Estimated by a model fitted to DFT

{"formula": "tetragonal SrGa4 (112) covered by hcp Tl (10-11)", "xc": "ML-estimated r2SCAN+rVV10", "work of separation [J/m²]": 0.93}
{"formula": "TaN (10−11) (ε-TaN structure)–CoAl (110) interface", "xc": "ML-estimated r2SCAN+rVV10", "remark": "this method has passed no lab check, and failed one on pairs that react", "work of separation [J/m²]": 3.18}
{"formula": "rhombohedral La2GeI2 (0001) covered by hexagonal ZnO (10-10)", "xc": "ML-estimated r2SCAN+rVV10", "work of separation [J/m²]": 0.34}
{"formula": "P42/mnm MoO2(100) on I4/mcm Mo5Ge3(101)", "xc": "ML-estimated r2SCAN+rVV10", "work of separation [J/m²]": 2.44}
{"formula": "Al2O3 (100) (β-gallia structure)–Pd (001) interface", "xc": "ML-estimated r2SCAN+rVV10", "remark": "this method failed a lab check: a work of adhesion's change between two substrates", "work of separation [J/m²]": 0.82}
{"formula": "I4/mmm La2O2Te(101) on Cmcm BaZnOS(110)", "xc": "ML-estimated r2SCAN+rVV10", "work of separation [J/m²]": 1.34}
{"formula": "cubic V3Sb (110) covered by tetragonal Nb5Se4 (100)", "xc": "ML-estimated r2SCAN+rVV10", "work of separation [J/m²]": 3.16}
{"formula": "Pd(111) on TiO2(100) (rutile structure)", "xc": "ML-estimated r2SCAN+rVV10", "remark": "this method failed a lab check: a work of adhesion's change between two substrates", "work of separation [J/m²]": 0.87}